Estimates, from a fitted model

Columns: ML-estimated highest zone-centre phonon frequency [wavenumbers]; ML-estimated bulk modulus [GPa]; ML-estimated average volume per atom [Å³]
Mg2Ga2O5, 740 167 10.39
Ca4V3O10, 750 159 11.28
potassium hexachlorohafnate, 330 15.6 27.8
NaCdN, 380 72 15.17
MnP2WO7, 1200 85 12.64
LaCuSbO, 360 83 19.66
Li2PdSe2S4, 460 26.7 20.6
NaNd(WO4)2, 920 101 13.21
LiCa2IO6, 740 98 11.81
CrInSe2O, 510 65 18.56
Li3GaS3, 450 40.1 18.15
Tm2TeO6, 770 157 12.68
Nd0.18Fe2.82O4, 660 177 10.56
Ag2MnGeSe4, 280 49.3 25.0
Eu2ScTaO7, 810 164 12.87
NiSn3C8O7N5, 2200 16.9 18.41
hexagonal CsTa(GeO3)3 (P-6c2), 990 73 16.08
In0.24Al0.76P, 450 83 21.6
zirconium tetraiodide, 230 11.1 41.2
Rb2Ho2SnBr12, 230 12.1 34.7
TbAlAu, 280 101 20.6
trigonal Ta2Cd4O9 (P-3c1), 770 145 12.79
K3NbO4 (Pmn21), 800 34.3 19.40
Ba2TiS2O2, 720 51 22.1